Fr2NaFeCo2Cl10 in P21/c | ML-HSE06 hybrid DFT | estimated band gap 2.66 eV
orthorhombic LaMg2O5Sc in Cmcm | ML-G0W0 with spin-orbit coupling | estimated band gap 5.70 eV
Bi4Co3CrO12 in P-1 | ML-HSE06 hybrid DFT | estimated band gap 2.28 eV
triclinic BiMo22Sr4V6W in P1 | ML-HSE06 hybrid DFT | estimated band gap 0.00 eV